Surrogate-model predictions for possibly hypothetical materials (not calculations).

* CrCo14Ge (space group No. 123): ML-DFT-r2SCAN Js 1.416 T
* Ba2Pd3AuGa4 (space group No. 115): ML-DFT-r2SCAN imaginary part of the interband dielectric function at 0.75 eV 52
* BaCu3Ge3 (space group Pm-3n): ML-DFT-r2SCAN Young's modulus 80 GPa
* Mg2(AsO4)(OH) (space group No. 14): ML-DFT-r2SCAN elastic constant C66 47.8 GPa
* RbLaGe2Te2O12 (space group No. 5): ML-r2SCAN+rVV10 net magnetic moment μ 0.000 μB per atom
* Ag2SnTeS2 (space group No. 44), neutral sulfur vacancy defect, in the sulfur-rich limit: ML-r2SCAN+rVV10 unrelaxed formation energy E_f 2.18 eV
* Y6BiP3S2 (space group No. 12): ML-DFT-r2SCAN imaginary part of the interband dielectric function at 3 eV 7.9
* La2Zr2Ti2ZnIn5 (space group No. 6): ML-DFT-r2SCAN electronic DOS g(EF) 0.511 per eV per atom
* SrCa3LaAl5Sn (space group No. 115): ML-DFT-r2SCAN λ at the reflectance dip 511 nm
* C16H40Br6Zn4O5 (space group P1): ML-r2SCAN+rVV10 shifted to the HSE06 gap n at 589 nm 1.66
* PrRh2Ge2 (space group No. 139): ML-DFT-r2SCAN crystallographic density Dx 8.96 g cm⁻³
* Hf2CoNiPt2Zn2 (space group No. 115): ML-DFT-r2SCAN d ln M/d ln V 1.02
* MnScReO7 (space group No. 147): ML-r2SCAN+U shifted to the HSE06 gap predicted absorption edge offset above Eg 0.100 eV
* NiAu3 (space group No. 123): ML-DFT-r2SCAN imaginary part of the interband dielectric function at 1.25 eV 33.1
* YTa7S19 (space group P-6c2), neutral Y vacancy, Y-rich: ML-DFT-r2SCAN total magnetic moment change ΔM 0.32 μ_B
* PtInGa2 (space group No. 63): ML-DFT-r2SCAN longitudinal acoustic velocity 3.98 km s⁻¹
* BaNiSi4O10 (space group P4/ncc): ML-r2SCAN and HSE06 IIR of the strongest band 2918 km/mol
* chalcopyrite GaSb0.5As0.5: ML-DFT-r2SCAN highest thickness coupling coefficient k_t² 0.49 %
* C2H9ClLaN3O3S (space group No. 2): ML-r2SCAN + SOC conduction-band spin splitting Δc 0.0 meV
* Ba2SrCaS4 (space group No. 8): ML-DFT-r2SCAN band gap Eg neglecting spin-orbit coupling (r2SCAN) 2.55 eV
* Sr2CuAl2 (space group Immm): ML-DFT-r2SCAN imaginary part of the interband dielectric function at 5 eV 4.23
* LaTi2Cr (space group No. 123): ML-DFT-r2SCAN transport spin polarisation 0 %
* NaGa(OH)4 (space group No. 14): ML-DFT-HSE06 predicted Eg (direct) 5.87 eV
* LaY3B4O12 (space group P21/c): ML-r2SCAN shifted to the HSE06 gap birefringence at 589 nm 0.044